Output of a DFT surrogate for known or invented materials (not first-principles results):

According to ML-r2SCAN+rVV10, the point defect V_Ti^{×} in CsP2S8Ti [Cc] has a change in net magnetic moment per vacancy of 0.059 μ_B.